Estimates, from a fitted model

For each compound: ML-estimated band-gap energy [electron-volts]; ML-estimated volume per atom [Å³]
B6Sb (R-3m) | 2.89 10.15
CoCuS2Br | 0.97 18.58
Ag2Ga2GeS6 | 2.73 21.5
MgAgInTe3 | 1.56 32.8
Cs3P5O9 | 5.68 20.7
Tb2S1.2O1.8 | 4.13 17.06
rhombohedral TlCrTe2 (R-3m, rhombohedral) | 0.08 27.6
CuAl0.54Cr0.46O2 | 3.30 10.55
YBS3 | 2.90 19.41
Cs3Ho(BO3)2 | 4.96 18.14
SbAu2Cl11 | 2.00 28.4
Zn0.88Hg0.12Se | 1.86 23.3
Sr4SiAs4 | 1.27 28.8
orthorhombic S0.9Se0.1F4 (P212121, orthorhombic) | 5.35 15.31
K3Nb2AsS11 | 2.06 24.8
Zn5Ge3Te12 | 0.75 29.8
F2 | 6.13 15.15
InSb0.99N0.01 | 0.13 33.9
PbBi0.96P0.04O2Cl | 2.64 19.40
CdSe4Ag2Ge | 1.42 25.8
monoclinic TlCu4SbS4 (P21, monoclinic) | 1.44 19.80
Pr0.4Sm0.6H5S2O8 | 6.45 11.30
Ba2Mn0.77Zn0.23TeO6 | 2.77 14.01
Sr3CuPdO6 | 1.49 13.65
InCuTe6P2 | 0.80 29.0
K2Ca(HfO3)2 | 5.31 15.00
Ce2SnO5 | 2.66 14.82
Te0.49Nb0.51O3 | 3.21 12.74
monoclinic Pb0.94Sn0.06Br4 (C2/c, monoclinic) | 2.01 36.3
Sr0.99Sn0.01Sc2S4 | 2.40 21.5
cubic Yb0.5Er0.5Te (Fm-3m, cubic) | 0.82 29.9
KCdInO3 | 3.06 14.90